Rough figures, taken from calculations and perturbed at random

compound, space group, case, method, binding energy (positive if they attract) (between neutral defects) [eV]
zinc-blende ZnSe, -, 1NN complex of one Al atom in place of a host Zn atom with In on the Zn sublattice, approximate HSE06, -0.4
zinc-blende GaAs, F-43m, Te on the As site beside an As atom occupying a Ga site, approximate HSE06, 0.52